These calculated values have been blurred a little, so none is exact

approximate HSE06 gives the C_N-V_N complex in Si2N2O [Cmc21] (remark: C_N–v_N can rearrange into a lower defect; at or just beyond a band edge in HSE06) a -2/-3 thermodynamic level (from VBM) of 6.68 eV.
approximate HSE06 predicts that the S_N substitutional defect next to a single Hf atom replacing Al in w-AlN has a binding energy (attraction positive) for Hf_Al(+1) + S_N(+1) → Hf_Al–S_N(+2) of -0.85 eV.
approximate HSE06 predicts that interstitial C next to interstitial F in 4H-SiC (remark: the host may rearrange around C_i–F_i(0)) has a neutral binding energy of 3.51 eV.
approximate HSE06 predicts that the B_Ge substitutional defect immediately neighbouring a single H interstitial in zinc-blende SiGe [F-43m] (an ordered alloy) has a charge-neutral pair binding energy of 1.21 eV.
approximate HSE06 predicts that the F_O-V_Ge pair in alpha-quartz GeO2 [P3121] (remark: F_O–v_Ge can rearrange into a lower defect; v_Ge can rearrange into a lower defect) has a neutral binding energy of 4.55 eV.
approximate r2SCAN gives Ti_Zn–V_Zn pair [0] in ZnTe [F-43m] (zinc-blende) an activation energy for migration (in all three dimensions) of 1.23 eV.
approximate HSE06 predicts that the N_P-H_i complex in zinc-blende InP has a +1/0 thermodynamic level (from VBM) of 1.07 eV.
approximate HSE06 predicts that the 1NN complex of Mg at a site normally held by Hf with a single Nb atom replacing Hf in monoclinic HfO2 [P21/c] has a binding energy of the -2 complex of 0 eV.
approximate HSE06 predicts that a complex of an extra H atom between lattice sites and one C atom in place of a host O atom at nearest-neighbour separation in monoclinic Ga2O3 has a binding energy in the neutral charge state of 1.84 eV.
approximate HSE06 gives Al on Zr's site next to Ta on Zr's site in monoclinic ZrO2 (remark: the host may rearrange around Al_Zr–Ta_Zr(+2)) a thermodynamic charge transition level (+2/+1) from the valence band of -0.35 eV.
approximate HSE06 gives C on O's site next to a vacancy of O in α-Al2O3 (remark: the host may rearrange around C_O–v_O(-2)) a location of ε(-1/-2) above the valence band edge of 5.75 eV.
approximate HSE06 gives zinc at an yttrium site in bixbyite Y2O3 a transition level above valence band (0/-1) of 0.79 eV.
approximate HSE06 gives a complex of substitutional C on the N sublattice and In at a Ga site in wurtzite GaN (remark: C_N–In_Ga(+5) may not be converged; the host may rearrange around C_N(+3)) a binding energy for E_F pinned at the valence band's top of 1.37 eV.
approximate HSE06 gives the B_Si-Zn_Si pair in silicon a binding energy (positive if they attract) (B_Si(-1) + Zn_Si(0) → B_Si–Zn_Si(-1)) of 0.25 eV.